Predictions of a model fitted to DFT for real and hypothetical materials

According to ML-r²SCAN, Cs₃Sr₂NbO₆ [C2/m] has an average electron effective mass of 0.72 m0.
At the ML-r²SCAN level, K₃Al₂GaSi₃O₁₂ [P2₁/c] shows an average electron effective mass of 0.50 m0.